Surrogate-model predictions

P42/mnm TaO2(110) on a P4/mbm Hf3Si2(100) substrate | ML-estimated r2SCAN+rVV10 | work of separation W_sep: 3.56 J/m²
P63/mmc Hf3Al3C5(0001) on a Pm-3m BaNbO3(111) substrate | ML-estimated r2SCAN+rVV10 | work of separation W_sep: 2.6 J/m²
I4/mmm WSi2(001) on an I-42d CuAlS2(101) substrate | ML-estimated r2SCAN+rVV10 (remark: this method failed a lab check: work of separation) | work of separation W_sep: 1.55 J/m²
R-3m PtCoO2(01-12) on a P3121 BaZnO2(01-12) substrate | ML-estimated r2SCAN+rVV10 (remark: this method failed a lab check: work of separation) | work of separation W_sep: 1.33 J/m²
I4/mmm Pt2Si(100) on Pm-3m HoHg(100) | ML-estimated r2SCAN+rVV10 | work of separation W_sep: 3.72 J/m²
Ru(0001)/NbO(110) | ML-estimated r2SCAN+rVV10 (remark: this method has passed no lab check, and failed one on pairs that react) | work of separation W_sep: 3.71 J/m²
Fm-3m Au(111) on a Pnma YCuS2(100) substrate | ML-estimated r2SCAN+rVV10 (remark: this method failed a lab check: work of separation) | work of separation W_sep: 0.83 J/m²
Rh(001) on Ga-ended Ti2GaC(0001) (211 MAX structure) | ML-estimated r2SCAN+rVV10 (remark: this method has passed no lab check, and failed one on pairs that react) | work of separation W_sep: 4.98 J/m²
R-3 CaSnO3(10-14) on a R-3m Ba3V2O8(01-12) substrate | ML-estimated r2SCAN+rVV10 | work of separation W_sep: 1.04 J/m²
Ca(001)/K-ended KMgF3(001) | ML-estimated r2SCAN+rVV10 (remark: this method failed a lab check: a work of adhesion's change between two substrates) | work of separation W_sep: 0.22 J/m²
Fm-3m HfO2(111) on an Imma Zn2SnO4(011) [spinel (111)] substrate | ML-estimated r2SCAN+rVV10 | work of separation W_sep: 1.97 J/m²
Os(0001) on SnO(001) (litharge structure) | ML-estimated r2SCAN+rVV10 (remark: this method failed a lab check: a work of adhesion's change between two substrates) | work of separation W_sep: 1.72 J/m²